Approximate values from a learned model for materials that may not exist:

Within ML-HSE06, Al$_{3}$Co$_{3}$CuInSn$_{2}$ in Imm2 is found to have a predicted E$_{g}$ of 0.0 eV.
NaLa$_{3}$GaSi$_{3}$Ni$_{3}$Bi$_{6}$ in Pmn2$_{1}$ was studied in ML-HSE06, where its predicted E$_{g}$ equals 0.0 eV.
Within ML-HSE06, RbVAlP$_{2}$O$_{8}$(OH) in P2$_{1}$/c is found to have a predicted E$_{g}$ of 3.4 eV.
Within ML-HSE06, ordered K$_{0.5}$Rb$_{0.5}$Mg$_{0.5}$Hg$_{0.5}$Br$_{3}$ in Fm-3m is found to have a predicted E$_{g}$ of 2.1 eV.
Within ML-HSE06, Ba2ZrIrO6 in Fm-3m, #225 is found to have a predicted E$_{g}$ of 0.1 eV.
H$_{4}$ZnN$_{2}$ in Immm was studied in ML-HSE06, where its predicted E$_{g}$ equals 3.9 eV.
Within ML-HSE06, Li$_{4}$SrBr$_{6}$ in Cmcm is found to have a predicted E$_{g}$ of 5.7 eV.
Mg$_{2}$FeSSn$_{2}$ in Ibam was studied in ML-HSE06, where its predicted E$_{g}$ equals 0.0 eV.
Within ML-HSE06, Sr$_{3}$GaIrO$_{7}$ in Cm is found to have a predicted E$_{g}$ of 0.9 eV.
Within ML-HSE06, BaIrIn4 in Pmma is found to have a predicted E$_{g}$ of 0.0 eV.
Within ML-HSE06+D3, CsCu$_{5}$S$_{3}$ in Pmma is found to have a predicted E$_{g}$ of 1.1 eV.
Within ML-HSE06 with spin-orbit coupling, Ge2PbSe2O in P63mc is found to have a predicted E$_{g}$ of 1.0 eV.
C18H16Ni4S2 in P21/c was studied in ML-HSE06+D3, where its predicted E$_{g}$ equals 2.5 eV.
Within ML-HSE06, Sr$_{3}$Y$_{4}$SnB$_{4}$O$_{16}$ in R3 is found to have a predicted E$_{g}$ of 4.6 eV.
Hg3Te2I2 in Cmm2 was studied in ML-HSE06, where its predicted E$_{g}$ equals 1.8 eV.
Mg$_{2}$Ti$_{6}$V$_{3}$ZnN$_{3}$ in P4/mmm was studied in ML-HSE06, where its predicted E$_{g}$ equals 0.0 eV.
Na$_{3}$Li$_{8}$Ta$_{4}$TlSe$_{16}$ in P-1 was studied in ML-HSE06, where its predicted E$_{g}$ equals 2.7 eV.
Within ML-HSE06, Hg$_{3}$IrO$_{6}$ in R-3c is found to have a predicted E$_{g}$ of 1.6 eV.
Sr2CuCrO6 in P21/c was studied in ML-HSE06, where its predicted E$_{g}$ equals 1.3 eV.
RbHgI in P-1 was studied in ML-HSE06, where its predicted E$_{g}$ equals 2.1 eV.
Within ML-HSE06, Li$_{3}$PaBi$_{2}$Se$_{6}$ in C2/m is found to have a predicted E$_{g}$ of 1.7 eV.
TlEr$_{2}$NbW$_{2}$O$_{12}$ in C2/c was studied in ML-PBE0 (remark: 4f levels left out), where its predicted E$_{g}$ equals 5.0 eV.
AlPaBr$_{4}$Cl$_{4}$ in Pmm2 was studied in ML-HSE06, where its predicted E$_{g}$ equals 3.1 eV.
Y$_{8}$SnFe$_{3}$Cr$_{3}$AlO$_{24}$ in Cc was studied in ML-HSE06, where its predicted E$_{g}$ equals 2.6 eV.